Estimated by a model fitted to DFT

ML-estimated r2SCAN+rVV10 gives Pm3̄m KZnF₃ (110) covered by P2₁/m Bi₂In₄S₉ (001) a work of interfacial separation of 0.8 J m⁻².